Estimates for ideal, clean interfaces

formula; functional; remark; work of separation [J/m²]
RbHoSe2 (11-20) [R-3m]/SrHCl (001) [P4/nmm] stack; ML-estimated r²SCAN+rVV10; -; 0.37
NbRh3 (100) [Pm-3m]/YSi2 (101) [I41/amd] stack; ML-estimated r²SCAN+rVV10; -; 4.7
TiSb2 (112) [I4/mcm]/Cu (111) [Fm-3m] stack; ML-estimated r²SCAN+rVV10; -; 2.14
Nb3Pt (110) [Pm-3n]/Ba5Nb4O15 (0001) [P-3m1] stack; ML-estimated r²SCAN+rVV10; this method failed a lab check: work of separation; 1.71